Estimates, from a fitted model

Columns: ML-estimated atomic volume Ω [Å³]; ML-estimated thermal conductivity κ [W/(cm K)]; ML-estimated energy of formation [eV/atom]
Y5As3Se3 | 26 0.0259 -1.88
BiC₄O₁₀P | 14.4 0.0228 -1.48
Tl₂ZrGe₃O₉ | 15.6 0.0148 -2.05
NaMoTe₂ | 25 0.0251 -0.58
PB2Se6 | 25 0.0359 -0.20
Ba₀.₉₇Na₀.₀₃RuO₃ | 13.6 0.0172 -2.05
K₆Mo₁₁O₃₆ | 15.6 0.0253 -2.06
Sm₂Ga₉CoGe₂ | 18.4 0.159 -0.43
Mg₄P₆Li₁₂Se | 16.6 0.0301 -0.93
Cs2NiGe3O8 | 16.9 0.0176 -1.92
FeCu₀.₂₄Ni₂.₇₆ | 11.3 1.04 -0.09
Si₄H₅IO₄ | 16.1 0.0286 -1.23
AgCdB₃O₆ | 10.4 0.0322 -2.12
SrTlSiHO₄ | 14.3 0.0120 -2.38
Sr₃ZrGeSe₇ | 27 0.0058 -1.63
NdCoSb | 22 0.0184 -0.77
monoclinic K₁₃H₇Cl₃PO₂ (space group P2₁/c, monoclinic) | 24 0.0114 -1.09
Sr₂TbO₄ | 15.7 0.0198 -3.35
BaYbN2 | 18.1 0.0356 -1.16
BAu3 | 14.7 0.277 0.17
Ca2CdTi2O7 | 11.8 0.0175 -3.08
Te₄Sb₃ | 32 0.0275 -0.12
Sr₂Y₂Ti₂Pb₂O₁₃ | 13.0 0.0146 -2.86
Rb9Ba6Ca6Tl5O29 | 17.5 0.0118 -2.05
RbZnC₃S₃N₃ | 21 0.0156 -0.16
ZrSnO | 17.3 0.203 -1.98
ordered C₂Se₀.₅S₂.₅ | 20 0.0264 0.26
TiH₅Se₂NO₇ | 10.8 0.0111 -1.19
HoZr₃Ga₃SnAu₄ | 19.6 0.0376 -0.74
Nb2S3 | 17.7 0.0423 -1.26
CoTe | 17.9 0.151 -0.20
NaSc3Ga3F19 | 13.9 0.0299 -3.56